Calculated results with some random noise added

With approximate HSE06, we obtain for Ga on In's site next to Mo on In's site in bixbyite In2O3 (Ia-3) a transition level above valence band (+2/+1) of 2.52 eV.
With approximate r2SCAN, we obtain for migration of the N(Se)–V(Se) pair in zincblende SeZn (F-43m) (q=+1) a migration barrier (in all three dimensions) of 3.02 eV.
Calculations on B on Ga's site next to Cd on Ga's site in wurtzite GaN (P63mc) with approximate HSE06 yield a transition level above valence band (0/-1) of 0.48 eV.
With approximate HSE06, we obtain for a vacancy–Si defect pair (VAl–SiAl) in θ-Al2O3 (remark: the host may rearrange around Si_Al–v_Al(+1); the host may rearrange around Si_Al–v_Al(0)) a transition level above valence band (+1/0) of 0.31 eV.
With approximate HSE06, we obtain for a Zr–Zr defect pair (ZrY–ZrY) in cubic O3Y2 a binding energy (positive if they attract) (Zr_Y(-1) + Zr_Y(-1) → Zr_Y–Zr_Y(-2)) of -0.05 eV.
Calculations on N on O's site next to a vacancy of Ga in InGaZnO4 (P2/m) (an ordered alloy) with approximate HSE06 (remark: the host may rearrange around N_O–v_Ga(+2); the host may rearrange around N_O–v_Ga(+1)) yield a transition level above valence band (+2/+1) of 2.65 eV.
Calculations on Sr on Hf's site next to Ta on Hf's site in HfO2 (Pca21) with approximate HSE06 (remark: the host may rearrange around Sr_Hf–Ta_Hf(+2); the host may rearrange around Sr_Hf(+2)) yield a binding energy (positive if they attract) (Fermi level at the host's own trapped hole's level) of -0.09 eV.
With approximate HSE06, we obtain for a H–O defect pair (H(i)–O(F)) in cubic CaF2 (remark: the host may rearrange around O_F(+1)) a binding energy (positive if they attract) (O_F(+1) + H_i(+1) → O_F–H_i(+2)) of -0.41 eV.
With approximate HSE06, we obtain for Ag diffusing interstitially in rhombohedral AlLaO3 (R-3c) (q=+2, unpaired electrons: 1) a migration barrier (in all three dimensions) of 1.1 eV.
With approximate HSE06, we obtain for Co diffusing interstitially in diamond-cubic Si (Fd-3m) (q=+1, unpaired electrons: 2) a migration barrier (in all three dimensions) of 0.54 eV.
Calculations on migration of the Se(P)–V(P) pair in zincblende GaP (F-43m) (q=-2) with approximate r2SCAN yield a migration barrier (in all three dimensions) of 3.43 eV.
With approximate HSE06, we obtain for a Ti–Cl defect pair (TiGa–ClO) in β-Ga2O3 (C2/m) a binding energy (positive if they attract) (Cl_O(+1) + Ti_Ga(0) → Cl_O–Ti_Ga(+1)) of -0.17 eV.
With approximate HSE06, we obtain for a Hf–Ge defect pair (HfSi–GeSi) in α-quartz O2Si (P3_221) a binding energy (positive if they attract) (Ge_Si(-1) + Hf_Si(0) → Ge_Si–Hf_Si(-1)) of -0.15 eV.
Calculations on an As–Ag defect pair (AsTe–AgCd) in zincblende CdTe with approximate HSE06 (remark: the host may rearrange around As_Te(+1)) yield a binding energy (positive if they attract) (Ag_Cd(0) + As_Te(+1) + h⁺ → Ag_Cd–As_Te(+2)) of 0.77 eV.
With approximate HSE06, we obtain for a H–Si defect pair (H(i)–Si(Zn)) in zincite (OZn) a binding energy (positive if they attract) (Si_Zn(+2) + H_i(+1) + 2 e⁻ → Si_Zn–H_i(+1)) of -0.17 eV.
With approximate HSE06, we obtain for a vacancy–Si defect pair (VB–SiB) in h-BN (P6_3/mmc) (remark: v_B can rearrange into a lower defect) a binding energy (positive if they attract) (Si_B(0) + v_B(-2) → Si_B–v_B(-2)) of 2.65 eV.
With approximate HSE06, we obtain for a monovacancy (VC) in C (Fd-3m) a transition level above valence band (+2/+1) of 0.53 eV.
Calculations on Cl on O's site next to Si on Zr's site in monoclinic ZrO2 (P21/c) with approximate HSE06 yield a transition level below conduction band (+1/-1) of 0.67 eV.
Calculations on Mg on Ga's site next to Zn on Ga's site in zinc-blende GaAs (F-43m) with approximate HSE06 (remark: Mg_Ga–Zn_Ga(-1) may not be converged) yield a binding energy (positive if they attract) (Mg_Ga(-1) + Zn_Ga(-1) + h⁺ → Mg_Ga–Zn_Ga(-1)) of -0.18 eV.
Calculations on Ca on Al's site next to Sc on Al's site in wurtzite AlN (P63mc) with approximate HSE06 yield a transition level above valence band (+1/0) of 0.49 eV.
With approximate HSE06, we obtain for Y on Hf's site next to a vacancy of O in HfZrO4 (Pc) (an ordered alloy) a binding energy (positive if they attract) (between neutral defects) of 3.88 eV.
With approximate HSE06, we obtain for B on Mg's site next to B on Mg's site in MgO (Fm-3m) a transition level below conduction band (0/-1) of -0.17 eV.
With approximate r2SCAN, we obtain for B diffusing interstitially in bixbyite O3Sc2 (Ia-3) (q=+3) a migration barrier (in all three dimensions) of 2.32 eV.
Calculations on a vacancy–Ge defect pair (VC–GeSi) in 4H-CSi with approximate HSE06 yield a transition level above valence band (-1/-2) of 2.11 eV.